Estimated by a model fitted to DFT

surrogate HSE06 gives substitutional Re on the Al sublattice diffusing with a Al vacancy in the -1 charge state in Al2O3 (θ-phase) a migration barrier of 3.5 eV. ML-estimated HSE06 gives the -3 state of N_int in monoclinic HfO2 a migration barrier of 2.06 eV. ML-r2SCAN gives Fe atom at an interstitial site [+1] in SiC (F-43m) (3C) a migration enthalpy of 2.44 eV. surrogate HSE06 predicts that vacancy-mediated Na_Ga (V_Ga partner) in charge state -5 in GaN (P63mc) (wurtzite) has an activation energy for migration of 2.27 eV. surrogate r2SCAN gives Cr interstitial with charge +2 in rhombohedral YOF an activation energy for migration of 2.13 eV. estimated HSE06 predicts that Pd migration by the interstitial mechanism in Ge (Fd-3m) (diamond-cubic, charge +1) has a diffusion barrier of 0.14 eV. ML-estimated r2SCAN gives the F_Se-V_Se pair, q = +1 in ZnSe (zinc-blende) a migration barrier of 2.16 eV. ML-HSE06 gives Fe migration by the interstitial mechanism in ZrO2 (P42/nmc) (tetragonal, charge +3) a hopping barrier for long-range diffusion of 1.92 eV. ML-predicted HSE06 predicts that H interstitial with charge -1 in rutile GeO2 has an activation energy for migration of 0.71 eV. estimated r2SCAN gives the W interstitial with charge +2 in zinc-blende InP a migration barrier of 1.24 eV.